At the ML-r²SCAN with HSE06's shift level, amorphous gallium-germanium-tellurium (37 at.% Ga, 34 at.% Ge and 29 at.% Te) (remark: a learned potential made the glass; this method failed a lab check) shows an estimated Tauc band gap of 0.68 eV.
At the ML-RPBE level, the (111) surface of Y5ScBi2Te2 (Pmm2) shows an energy of adsorption of COOH (GGA-RPBE) of -2.38 eV.
At the ML-r²SCAN+rVV10 level, monoclinic BaAgCoPo3 (P21/m, No. 11) shows a formation energy per atom of -0.49 eV per atom.
According to ML-r²SCAN, amorphous SiO2/HfO2 with an oxide layer of Tl (remark: a learned potential made the glass; this method failed a lab check; the HfO2 is largely crystalline) has a threshold-voltage change (ΔV_TH) of -1.157 V.
According to ML-r²SCAN, monoclinic Zr2MnCuO6 (C2/m, No. 12) has an electron effective mass of 3.2 m_e.
According to ML-r²SCAN, trigonal Pd2AuTe3(10-12) (P-3m1, No. 164) has an E_surf of 0.36 J m-2.
According to ML-r²SCAN with HSE06 band edges, a vanadium-on-Rh antisite in orthorhombic RhVO4 (Pbcn, No. 60) (defect formation energy minimized over growth conditions) (remark: further charges may be stable) has a formation energy (E_F = E_g/2) of 0.22 eV.
According to ML-r²SCAN, Sr3Tc on a-HfO2 (remark: a learned potential made the glass; this method failed a lab check) has a Φ_m,eff of 3.24 eV.
According to ML-r²SCAN and r²SCAN+rVV10, triclinic Ba4Ti2Te5Se3 (P1, No. 1) has an optical permittivity ε_opt of 7.72.
At the ML-r²SCAN level, amorphous Sr79Al21 (remark: a learned potential made the glass) shows a mass per unit volume of 3.07 g/cm3.
According to ML-r²SCAN+rVV10, a monoclinic Cu6Sn5(100)/hexagonal YGa2(10-11) stack (remark: this method failed a lab check) has an ideal work of separation (W_sep) of 1.95 J m-2.
At the ML-r²SCAN level, triclinic PrScO3 (P-1, No. 2) (remark: 4f levels left out) shows an estimated band gap of 4.53 eV.
According to ML-r²SCAN+rVV10, a hexagonal NbSe2(0001)/trigonal ZrS2(0001) stack (remark: this method failed a lab check) has an ideal work of separation (W_sep) of 0.29 J m-2.
At the ML model of a dielectric-dependent hybrid + SOC level, a CaZrO3/SrZrxHf1−xO3 (x = 0.75) heterostructure, strained to KTaO3 (001) (remark: this method failed a lab check) shows an E_v(CaZrO3) - E_v(SrZr0.75Hf0.25O3) of 0.03 eV.
At the ML-r²SCAN level, crystalline VWN2 on a-SiO2 (remark: a learned potential made the glass) shows an unrelaxed work of separation of 0.94 J m-2.
At the ML-r²SCAN, quasi-harmonic to first order level, rhombohedral Y2AsS (R-3m, No. 166) shows a r2SCAN-calculated average linear thermal expansivity at T = 300 K of 10.6 ppm/°C.
At the ML-r²SCAN level, rhombohedral RbIO3 (R3m, No. 160) shows a hole effective mass of 0.91 m_e.
According to an ML model of the study of adsorption in HSE06 (starting from r²SCAN's structures), orthorhombic HfAlAs(001) (Cmmm, No. 65) has a hybrid-DFT (HSE06) adsorption energy for *H of -0.48 eV.
At the ML-r²SCAN level, Ta and Mn on each other's sites in MnTa10B3 (Fm-3m) (charge: 0) shows an E_f (close antisite pair) of 0.18 eV.
According to ML-r²SCAN, matlockite-type PbBrF has an ε_s of 52.2.
At the ML-r²SCAN+rVV10 with HSE06 band edges level, rhombohedral NaHoS2(10-14) covered by orthorhombic BaB2Se6(001) (remark: 4f levels left out) shows an E_v(BaB2Se6) - E_v(NaHoS2) of -0.18 eV.
At the ML-HSE level, orthorhombic SbH3C5SIF9 (Pmm2, No. 25) shows an estimated band gap of 3.79 eV.
According to ML-HSE06 + SOC, an In0.625Ga0.375P0.625Sb0.375/Cd0.8125Mg0.1875S0.875Te0.125 heterostructure, strained to GaSb (001) (remark: this method failed a lab check) has an E_c(Cd0.8125Mg0.1875S0.875Te0.125) - E_c(In0.625Ga0.375P0.625Sb0.375) of 0.07 eV.
At the ML model of the study of adsorption in HSE06 (starting from r²SCAN+rVV10's structures) level, the (101) surface of FeTe2Pd5 (I4/mmm) shows a hybrid-DFT (HSE06) adsorption energy for *S of -0.87 eV.